Surrogate-model predictions

Br interstitial in the +1 charge state in LaAlO3 in R-3c (rhombohedral) was studied in ML-r2SCAN, where its rate-limiting migration barrier equals 1.31 eV.
The -1 state of Co(i) in SiC (4H) was studied in estimated HSE06, where its migration energy equals 1.9 eV.
An Y_Hf substitution beside a K_Hf substitution in monoclinic HfO2 in P21/c was studied in ML-estimated HSE06 (remark: shallow levels aren't counted), where its position of the +1/0 level above the VBM equals 0.44 eV.
The C_O-O_i complex in monoclinic ZrO2 was studied in surrogate HSE06, where its binding energy associated with C_O(+4) + O_i(0) → C_O–O_i(+4) equals 4.41 eV.
Vanadium diffusing interstitially in zinc-blende indium phosphide in F-43m (q = +5) was studied in estimated HSE06, where its migration barrier equals 2.33 eV.
Within ML-estimated HSE06, an interstitial Mn atom paired with an interstitial N atom at nearest-neighbour distance in α-SnO is found to have a binding energy for all-neutral constituents of 1.83 eV.
Te occupying one O site next to the Ta_Zn substitutional defect in wurtzite ZnO in P63mc was studied in ML-HSE06, where its binding energy for Ta_Zn(+3) + Te_O(0) → Ta_Zn–Te_O(+3) equals 0.1 eV.
The nearest-neighbour configuration of the W-on-La substitution and the B_La substitutional defect in A-type La2O3 was studied in ML-estimated HSE06 (remark: shallow levels aren't counted), where its depth of the -3/-4 level below the CBM equals 0.31 eV.
A vacant aluminum site beside chlorine substituting for nitrogen in w-AlN was studied in ML-HSE06, where its binding energy (positive if they attract) (Fermi level at the conduction band's bottom) equals 3.12 eV.
The +1 state of the Nb interstitial in α-quartz SiO2 was studied in ML-predicted HSE06, where its migration barrier equals 1.02 eV.
B on Be's site next to C on O's site in wurtzite BeO in P63mc was studied in ML-estimated HSE06, where its stabilization energy of the pair in B_Be(-1) + C_O(-2) → B_Be–C_O(-3) equals 0.44 eV.
Interstitial Be paired with a Cl interstitial in silicon was studied in ML-HSE06, where its neutral-state association energy equals 1.14 eV.